# Values estimated by a neural network for possibly hypothetical materials

MgBe6ZnS8 (I41/a) by ML-r2SCAN+rVV10 -> isotropic average of the lattice thermal conductivity tensor at room temperature without isotopic disorder (phonon Boltzmann equation, r2SCAN meta-GGA) 13.2 W/(m·K)
La4AmN5 (I4), (130) surface by ML-DFT-r2SCAN -> work function 2.18 eV